Approximate values: calculated results with some random noise added.

Based on approximate r²SCAN, the highest transition state energy for dopant hopping for vacancy-mediated Se diffusion on the Si sublattice in Si (silicon) (Fd-3m, diamond-cubic, singly positive, unpaired electrons: 1) (remark: The lowest form's or the saddle's largest moves, in the smaller cell and then in HSE06, add up to over 0.8 Å, so HSE06's value is less sure) is estimated at 1.24 eV.
The entry for vacancy-mediated Zr diffusion on the Hf sublattice in HfO2 (hafnium oxide) (P2_1/c, monoclinic, net charge -4) records the approximate HSE06 highest transition state energy for dopant hopping as about 2.40 eV.
For vacancy-mediated Sc diffusion on the Zn sublattice in ZnS (zinc sulfide) (F-43m, zinc-blende, singly negative), we find the approximate HSE06 highest transition state energy for dopant hopping to be about 0.39 eV.
According to approximate r²SCAN, the highest transition state energy for dopant hopping for Te migration by the vacancy mechanism in SiC (F-43m, 3C, on Si's site, paired with a vacancy of Si, charge +1, unpaired electrons: 1) equals 4.25 eV.
As for vacancy-mediated Ca diffusion on the Mg sublattice in MgO (magnesium oxide) (Fm-3m, rock-salt, doubly negative), the highest transition state energy for dopant hopping with approximate r²SCAN comes out at about 2.44 eV.
The entry for vacancy-mediated Cd diffusion on the Ca sublattice in CaF2 (calcium fluoride) (Fm-3m, fluorite-type, doubly negative) records the approximate r²SCAN highest transition state energy for dopant hopping as about 2.2 eV.
Based on approximate HSE06, the highest transition state energy for dopant hopping for vacancy-mediated Zn diffusion on the Ca sublattice in CaF2 (calcium fluoride) (Fm-3m, fluorite-type, doubly negative) is estimated at about 1.11 eV.
Within approximate HSE06, the highest transition state energy for dopant hopping for vacancy-mediated C diffusion on the O sublattice in Y2O3 (yttrium oxide) (Ia-3, bixbyite, doubly negative) (remark: At the highest saddle the closed shell isn't the lowest electronic state) comes to 2.1 eV.
Within approximate HSE06, the highest transition state energy for dopant hopping for vacancy-mediated La diffusion on the Hf sublattice in HfO2 (hafnium oxide) (Pca2_1, polar orthorhombic, net charge -5) (remark: The r2SCAN search in 96 sites also met a path whose top is at only about 2.7 eV) comes to 3.07 eV.
The value we adopt for the approximate r²SCAN highest transition state energy for dopant hopping of vacancy-mediated Mn diffusion on the Ta sublattice in TaC (tantalum carbide) (Fm-3m, rock-salt) (remark: The lowest form has the vacancy as far from the guest as the definition allows, so they may repel, and be kept together only by the definition) is 2.14 eV.
Entry for vacancy-mediated Mg diffusion on the Zn sublattice in ZnSe (zinc selenide) (F-43m, zinc-blende, doubly negative): approximate HSE06 highest transition state energy for dopant hopping = 0.8 eV.
Note on N migration by the vacancy mechanism in SnO2 (P42/mnm, rutile, on O's site, paired with a vacancy of O, charge +1): highest transition state energy for dopant hopping with approximate r²SCAN is about 1.95 eV.
For vacancy-mediated Na diffusion on the Zn sublattice in ZnS (zinc sulfide) (F-43m, zinc-blende, triply negative) (remark: The guest and the vacancy have formal charges of one sign, so they may repel, and be kept together only by the definition; In r2SCAN a form with the empty site further from the guest, or the host further rearranged, lies up to 0.3 eV below the lowest compact form; The r2SCAN search in 216 sites also met a path whose top is at only about 0.9 eV), the approximate HSE06 highest transition state energy for dopant hopping is about 0.3 eV.
